- Zn$_{3}$NiB$_{3}$W$_{3}$ [P2$_{1}$/c]: ML-r2SCAN meta-GGA absorption cross section per particle volume (C$_{abs}$/V) for a small sphere immersed in water, 400 to 700 nm 11.8 μm²/μm³
- skutterudite RhP$_{3}$: ML-r2SCAN meta-GGA absorption cross section per particle volume (C$_{abs}$/V) for a small sphere immersed in water, 400 to 700 nm 3.99 μm²/μm³
- Sr$_{2}$CaCu [Cmcm]: ML-r2SCAN meta-GGA absorption cross section per particle volume (C$_{abs}$/V) for a small sphere immersed in water, 400 to 700 nm 60.2 μm²/μm³
- Y3Sc6Al8Ga4 [F-43m]: ML-r2SCAN meta-GGA absorption cross section per particle volume (C$_{abs}$/V) for a small sphere immersed in water, 400 to 700 nm 14.2 μm²/μm³
- Mg$_{4}$WRu$_{5}$ [P4/mmm]: ML-r2SCAN meta-GGA absorption cross section per particle volume (C$_{abs}$/V) for a small sphere immersed in water, 400 to 700 nm 13.8 μm²/μm³
- La$_{2}$V$_{15}$GeMoPt$_{6}$ [Pmma]: ML-r2SCAN meta-GGA absorption cross section per particle volume (C$_{abs}$/V) for a small sphere immersed in water, 400 to 700 nm 11.3 μm²/μm³
- AcScTe$_{2}$ [R3m]: ML-r2SCAN+rVV10 absorption cross section per particle volume (C$_{abs}$/V) for a small sphere immersed in water, 400 to 700 nm 13.3 μm²/μm³
- Sc5MgNi6 [Immm]: ML-r2SCAN meta-GGA absorption cross section per particle volume (C$_{abs}$/V) for a small sphere immersed in water, 400 to 700 nm 21.8 μm²/μm³
- BaMg$_{4}$As$_{2}$ [Cmmm]: ML-r2SCAN meta-GGA absorption cross section per particle volume (C$_{abs}$/V) for a small sphere immersed in water, 400 to 700 nm 12.7 μm²/μm³
- Sr$_{2}$PtGa [P4/mmm]: ML-r2SCAN meta-GGA absorption cross section per particle volume (C$_{abs}$/V) for a small sphere immersed in water, 400 to 700 nm 34.9 μm²/μm³
- Sr$_{2}$Al$_{5}$V$_{10}$In$_{3}$Bi$_{4}$ [P$\bar{4}$m2]: ML-r2SCAN meta-GGA absorption cross section per particle volume (C$_{abs}$/V) for a small sphere immersed in water, 400 to 700 nm 11.6 μm²/μm³
- Zr$_{2}$AgSb$_{4}$ [P$\bar{4}$m2]: ML-r2SCAN+rVV10 absorption cross section per particle volume (C$_{abs}$/V) for a small sphere immersed in water, 400 to 700 nm 12.2 μm²/μm³